Estimated by a model fitted to DFT

{"compound": "Sb2Te(0001)/CaMg2Sb2(0001) junction", "method": "estimated r2SCAN+rVV10", "remark": "this method failed a lab check: work of separation", "work of separation [J/m^2]": 0.36}